formula & symmetry & functional & Young's modulus E [GPa] \\
\hline
Sc3Rh2Ga4 & C2/m & ML-r2SCAN meta-GGA & 132 \\